Surrogate-model predictions

Within ML-estimated HSE06, a single Ni interstitial as a nearest neighbour of the Ta-on-Hf substitution in monoclinic HfO2 is found to have a complex binding energy for total charge +3 of -0.38 eV.

P occupying one C site directly beside a vacant C site in 4H-SiC (P63mc) was studied in estimated HSE06, where its binding energy (attraction positive) for P_C(+1) + v_C(+2) → P_C–v_C(+3) equals -0.5 eV.

Within surrogate HSE06, the As_O-Ba_Zn pair in wurtzite ZnO is found to have a binding energy for As_O(+3) + Ba_Zn(0) + h⁺ → As_O–Ba_Zn(+4) of 1.35 eV.

Si in place of one Zr atom beside substitutional In on the Zr sublattice in monoclinic ZrO2 (P21/c) was studied in ML-HSE06, where its binding energy (positive if they attract) (Fermi level at mid-gap) equals 0.37 eV.

Ag on Mg's site next to interstitial Li in B1 MgO was studied in ML-HSE06, where its binding energy (positive if they attract) (Fermi level at mid-gap) equals 0.71 eV.

Within ML-predicted HSE06, the nearest-neighbour configuration of interstitial F and Sr substituting for Ga in CuAu-type InGaAs2 (an ordered alloy) is found to have an equilibrium binding energy at the valence band's top of 0.69 eV.

Within ML-HSE06, Ca on La's site next to interstitial Na in rhombohedral perovskite LaAlO3 is found to have an energy gain upon Ca_La(0) + Na_i(+1) → Ca_La–Na_i(+1) of 0.29 eV.

The 1NN complex of the Zr-on-Si substitution with P substituting for Si in beta-Si3N4 (P63/m) was studied in surrogate HSE06, where its binding energy (positive if they attract) (P_Si(-1) + Zr_Si(-2) → P_Si–Zr_Si(-3)) equals 0.91 eV.

Within estimated HSE06, a complex of an O atom occupying a N site and interstitial Mn in α-GaN is found to have a binding energy (Fermi level at the conduction band's bottom) of 0.26 eV.

As occupying one Si site with the Li interstitial as its nearest neighbour in zinc-blende SiGe (an ordered alloy) was studied in ML-predicted HSE06, where its binding energy when E_F lies at the conduction band's bottom equals 0.16 eV.

Within ML-estimated HSE06, Ba on Al's site next to a vacancy of Al in α-Al2O3 is found to have a E_B (neutral) of 3.03 eV.

Lithium at a boron site beside a silver atom occupying a boron site in bulk hexagonal BN was studied in ML-predicted HSE06, where its binding energy (positive if they attract) (Ag_B(-1) + Li_B(0) → Ag_B–Li_B(-1)) equals 2.33 eV.